Estimates from a network trained on simulations for real and hypothetical materials

1L-SnSe contacted by graphite / ML-r2SCAN+rVV10 / rigid work of separation 0.35 J/m^2